ML-DFT-r2SCAN predicts that gadolinium pyrogermanate [C2/m, #12] has a m_h* of 4 m0.
ML-r2SCAN+rVV10 gives C5H8N10 [P2_1, #4] an effective mass of electrons of 10 m0.
ML-r2SCAN, quasi-harmonic to first order predicts that Cu3GaCd2SrS6 [I-4, #82] has a r²SCAN orientation-averaged coefficient of linear thermal expansion at 300 K of 11 ×10⁻⁶ K⁻¹.
ML-r2SCAN+rVV10 predicts that Al0.9Y0.1O0.586N0.61 glass (remark: a learned potential made the glass) has a Young's modulus (Y) of 184 GPa.
ML-r2SCAN with hybrid band edges gives amorphous Al0.6La0.4O1.5 on InAlAs2 (remark: a learned potential made the glass; this method failed a lab check) a conduction band offset (CBO, Al0.6La0.4O1.5 relative to InAlAs2) of 2.0 eV.
ML-DFT-r2SCAN predicts that a (101)-oriented surface of cadmium tin arsenide [I-42d, #122] has a γ_surf of 0.6 J/m^2.
ML-DFT-r2SCAN predicts that a dilute In solute in bcc molybdenum has an E_sol relative to the pure solute element of 0.8 eV.
ML-r2SCAN+rVV10 gives CPOSbCl2 [P2_1/c, #14] a m_h* of 1.8 m0.
ML-r2SCAN+rVV10 with HSE06 band edges gives an orthorhombic Bi2TeO6(110)/rhombohedral NaHoS2(0001) stack (remark: 4f levels left out) a valence-band edge of Bi2TeO6 above that of NaHoS2 of -1.4 eV.
ML-DFT-r2SCAN gives Sn2GaSc4Se2 [P6_3/mmc, #194] an enthalpy of formation of -1.1 eV per atom.
ML-DFT-HSE06 predicts that a (11-1)-oriented surface of NiMgLi2O4 [P2/c, #13] (from the bulk band edges) has an ionisation energy of 6.9 eV.
an ML model of a dielectric-dependent hybrid + spin-orbit coupling predicts that β-Al1.5In0.25Ga0.25O3/β-Al0.25In0.5Ga1.25O3 on a (010) β-Ga2O3 substrate (remark: this method failed a lab check) has a valence-band edge of β-Al1.5In0.25Ga0.25O3 above that of β-Al0.25In0.5Ga1.25O3 of -0.3 eV.
ML-r2SCAN+rVV10 predicts that 62.2TiO2-35.7SrO-2Ta2O5 glass (mol%) (remark: a learned potential made the glass) has a formation energy E_f of -3.4 eV per atom.
ML-DFT-r2SCAN gives YAl4Ag3Ge2Ir2 [P-31m] a bulk modulus K of 117 GPa.
ML-DFT-r2SCAN predicts that CoRh on amorphous HfO2 (remark: a learned potential made the glass; this method failed a lab check) has a gate electrode EWF of 4.6 eV.
ML-DFT-r2SCAN predicts that C and Ag on each other's sites in AgInC2O6 [P6_3/m, #176] (charge: 0) has a defect formation energy E_form of a closely spaced antisite pair of 5.3 eV.
ML-DFT-r2SCAN predicts that a (103)-oriented surface of Ag2CdMgO4 [P4/mmm, #123] has a WF of 5.3 eV.
ML-DFT-r2SCAN gives the (111) surface of Cr5Sb5Te8N8 [F-43m] a WF of 4.7 eV.
ML-r2SCAN+rVV10 predicts that a neutral Se vacancy in BiGeSe3 [P-31m] (Se-rich) has a formation energy of 1.5 eV.
ML-DD-RSH-CAM predicts that a Ba vacancy in TiBa2OF6 [Cc, #9] (remark: further charges may be stable) has a charge-state transition level (+1/0) referenced to the VBM of 3.0 eV.
ML-DFT-r2SCAN gives a dilute S solute in body-centered cubic niobium metal an E_sol relative to the pure solute element of -1.0 eV.
ML-r2SCAN+U+rVV10 gives a (111)-oriented surface of CuLiO2 [P2_1/c, #14] an ionisation energy of 5.9 eV.
ML-DFT-r2SCAN predicts that Cu2GeAs [P-6m2, #187] has a modulus of rigidity of 30 GPa.
ML-DFT-r2SCAN gives Ga2CrTi3C2 [P3m1, #156] a bulk modulus K of 149 GPa.
ML-DFT-HSE06 predicts that SrBi2O7B2 [P6_3/m, #176] has a predicted energy band gap of 4.0 eV.
ML-r2SCAN+rVV10 predicts that C and N on each other's sites in CdC2N3 [Cmcm, #63] (charge: 0) has a defect formation energy E_form of a closely spaced antisite pair of 1.5 eV.
ML-r2SCAN with HSE06 band edges gives Ca-site Li in calcium hydride [Pnma, #62] (in the growth that favours it most) (remark: further charges may be stable) an E_form (E_F at midgap) of 1.8 eV.
ML-DFT-r2SCAN gives Ga12ThSr5O25 [Cc, #9] a predicted energy band gap of 3.5 eV.
ML-r2SCAN on a learned potential's paths gives Mg hopping between interstitial positions in Mg16Si17N34 [F-43m, #216] (path: the easiest) an activation barrier for hopping of 1.5 eV.
ML-DFT-r2SCAN gives Ag2Ge2PIr2Pd [Pm, #6] a predicted energy band gap of 0.0 eV.
ML-r2SCAN+rVV10 gives HfTe2/1L ZrNCl a W_ad (unrelaxed) of 0.2 J/m^2.
ML-DFT-r2SCAN predicts that In2CoLi [Fm-3m, #225] has an electrical resistivity at 300 K of 15 μΩ·cm.